Estimates for ideal, clean interfaces

According to estimated r2SCAN+rVV10, the cubic CsPbCl3(110)/half-Heusler VFeSb(110) interface has a work of separation W_sep of 1.14 J/m².
At the estimated r2SCAN+rVV10 level, the orthorhombic Sr2Ge(001)/monoclinic Sr2B2O5(001) interface shows a work of separation W_sep of 0.94 J/m².